# Predictions of a model fitted to DFT (not simulated directly)

We ran ML-r2SCAN on SrMg8Hg3S12 (P1) (at 300 K) and found that its monoisotopic lattice thermal conductivity is 1.6 W/m-K.
When La₆GaSn₂ (P-62m) is calculated with ML-r2SCAN, the formation enthalpy is -0.7 eV/atom.
We ran ML-r²SCAN+rVV10 with HSE06 band edges on cubic GeTe (110) on a CaH₂ (011) substrate, fit 2 and found that its valence band discontinuity ΔEv (positive if higher in the film) is 2.4 eV.
We ran ML-r²SCAN+rVV10 on the InH₃ homobilayer (remark: this method failed a lab check) and found that its work of adhesion (Wad) is 0.32 J/m^2.
We ran ML-r²SCAN+rVV10 on a neutral Hg vacancy in Hg3Zn4Se7 (P63) (Hg-rich) and found that its energy of formation is 1.8 eV.
When amorphous S₃₇Ge₃₁As₂₈Se₄ is calculated with ML-r²SCAN+D3 (remark: a learned potential made the glass), the energy of formation is -0.1 eV/atom.
When MnTi₃N₄(201) (Cmmm) is calculated with an ML model of the study of adsorption in HSE06 (starting from r²SCAN's structures), the HSE06 adsorption energy of OH is -0.6 eV.
When SnS (100) on a BeSiN₂ (100) substrate is calculated with ML-r²SCAN+rVV10 with HSE06 band edges, the valence band discontinuity ΔEv (positive if higher in the film) is 2.1 eV.